Surrogate-model predictions (not first-principles results).

When non-crystalline Zn0.56Si0.38W0.06O1.5 is calculated with ML-r2SCAN+rVV10 (remark: a learned potential made the glass), the formation energy per atom (E_form) is -2.3 eV per atom.

We ran ML-DFT (r2SCAN) on La2Mg2O2S3 (C2/m) and found that its optical dielectric constant calculated with r2SCAN is 5.1.

When non-crystalline Ge0.68Sn0.32O2 is calculated with ML-DFT (r2SCAN) (remark: a learned potential made the glass), the static dielectric constant ε0 is 9.

We ran ML-r2SCAN+rVV10 on the (111) surface of SrGa4O7 (C2/c) and found that its ionisation energy is 6.0 eV.

When Cu2ZnGeS4 (103)/SrTiO3 (100) is calculated with ML-r2SCAN+rVV10 (remark: this method failed a lab check), the work of separation (WoS) is 0.7 J m-2.

We ran an ML model of the study of adsorption in HSE06 (starting from r2SCAN+rVV10's structures) on the (0001) surface of W3Mn2C4 (P63/mmc) and found that its O adsorption energy (HSE06) is -0.5 eV.

We ran ML-r2SCAN+rVV10 with HSE06 band edges on the BeTe (110)/PbSe (100) heterojunction, fit 3 and found that its valence band offset Ev(film) − Ev(substrate) is -0.3 eV.

When La2Si2O7 (001)/NaBr (100) is calculated with ML-r2SCAN+rVV10 (remark: this method failed a lab check), the work of separation (WoS) is 0.5 J m-2.

When amorphous Al48Hf36W16 oxide is calculated with ML-DFT (r2SCAN) (remark: a learned potential made the glass), the static dielectric constant ε0 is 12.

We ran ML-r2SCAN+rVV10 on amorphous La44Al41Nb15 oxide (remark: a learned potential made the glass) and found that its material density is 5.0 g/cm^3.

When the (112) surface of BaCo2Ge2 (I4/mmm) is calculated with ML-DFT (r2SCAN), the electron work function is 3.5 eV.

When Ba2BrFeO3 (001) (P4/nmm) (from the bulk band edges) is calculated with ML-r2SCAN+U+rVV10, the ionisation energy is 6.3 eV.